ML-r²SCAN+rVV10 gives Ga₀.₇₆Sn₀.₁₅Zn₀.₀₉O₁.₅₃ glass (remark: a learned potential made the glass) a mass per unit volume of 5.56 g/cm^3.

ML-r²SCAN+rVV10 predicts that Ge₀.₁₇As₀.₁₉Te₀.₆₄ glass (remark: a learned potential made the glass) has a mass per unit volume of 5.34 g/cm^3.

ML-r²SCAN+rVV10 gives Zr₀.₀₄As₀.₃Sb₀.₀₈Te₀.₅₈ glass (remark: a learned potential made the glass) a mass per unit volume of 5.49 g/cm^3.

ML-r²SCAN+rVV10 predicts that As–Se glass (30 at.% As and 70 at.% Se) (remark: a learned potential made the glass) has a mass per unit volume of 4.36 g/cm^3.

ML-r²SCAN+rVV10 gives Mg₀.₄₈In₀.₂₈Sn₀.₂₄O₁.₃₈ glass (remark: a learned potential made the glass) a mass per unit volume of 5.38 g/cm^3.

ML-r²SCAN+rVV10 predicts that Si₀.₆₄Ga₀.₃₆O₁.₈₂ glass (remark: a learned potential made the glass) has a mass per unit volume of 2.95 g/cm^3.

ML-r²SCAN+rVV10 gives amorphous Ta58Ti26Nb16 oxide (remark: a learned potential made the glass) a mass per unit volume of 6.25 g/cm^3.

ML-r²SCAN+rVV10 gives Sn₀.₆₁Si₀.₁₉Ga₀.₁₁Zn₀.₀₉O₁.₈₅₅ glass (remark: a learned potential made the glass) a mass per unit volume of 5.57 g/cm^3.

ML-r²SCAN+rVV10 gives amorphous Hf45Al28La27 oxide (remark: a learned potential made the glass) a mass per unit volume of 7.04 g/cm^3.

ML-r²SCAN+rVV10 predicts that Zn₀.₆₇La₀.₃₃O₁.₁₆₅ glass (remark: a learned potential made the glass) has a mass per unit volume of 5.90 g/cm^3.

ML-r²SCAN+rVV10 gives Ge₀.₃₃Se₀.₆₂S₀.₀₅ glass (remark: a learned potential made the glass) a mass per unit volume of 4.03 g/cm^3.

ML-r²SCAN+rVV10 predicts that Ge₀.₃Te₀.₃₆Se₀.₁₂S₀.₂₂ glass (remark: a learned potential made the glass) has a mass per unit volume of 4.46 g/cm^3.

ML-r2SCAN predicts that non-crystalline Fe₀.₆₁Ta₀.₀₆B₀.₂₅C₀.₀₈ (remark: a learned potential made the glass) has a mass per unit volume of 8.07 g/cm^3.

ML-r²SCAN+rVV10 gives amorphous Hf55Sc11Zn9Te25 (remark: a learned potential made the glass) a mass per unit volume of 10.41 g/cm^3.

ML-r²SCAN+rVV10 gives amorphous Hf81Zr14Al5 oxide (remark: a learned potential made the glass) a mass per unit volume of 8.72 g/cm^3.

ML-r²SCAN+rVV10 predicts that amorphous Si48Zr43Ti9 oxide (remark: a learned potential made the glass) has a mass per unit volume of 3.67 g/cm^3.

ML-r²SCAN+rVV10 predicts that Zn₀.₅₉In₀.₂₇Sn₀.₁₄O₁.₂₇ glass (remark: a learned potential made the glass) has a mass per unit volume of 6.22 g/cm^3.

ML-r²SCAN+rVV10 gives amorphous Ga86Si14 oxide (remark: a learned potential made the glass) a mass per unit volume of 4.73 g/cm^3.

ML-r²SCAN+rVV10 gives Al₀.₅₄B₀.₂₂Zn₀.₁₉Ba₀.₀₅O₁.₃₈ glass (remark: a learned potential made the glass) a mass per unit volume of 3.45 g/cm^3.

ML-r²SCAN+rVV10 predicts that Ge₀.₃₃As₀.₃₂Se₀.₃₅ glass (remark: a learned potential made the glass) has a mass per unit volume of 4.71 g/cm^3.

ML-r²SCAN+rVV10 gives amorphous Mg31La29Co24Al16 oxynitride with 8% N (remark: a learned potential made the glass) a mass per unit volume of 4.85 g/cm^3.

ML-r²SCAN+rVV10 predicts that amorphous Sc47Hf30Al23 oxynitride with 50% N (remark: a learned potential made the glass) has a mass per unit volume of 5.80 g/cm^3.

ML-r²SCAN+rVV10 predicts that Sn₀.₃₄Ge₀.₃₃Si₀.₀₄Se₀.₂₉ glass (remark: a learned potential made the glass) has a mass per unit volume of 5.36 g/cm^3.

ML-r²SCAN+rVV10 gives Ga₀.₃₈As₀.₁₄Se₀.₄₁S₀.₀₇ glass (remark: a learned potential made the glass) a mass per unit volume of 4.68 g/cm^3.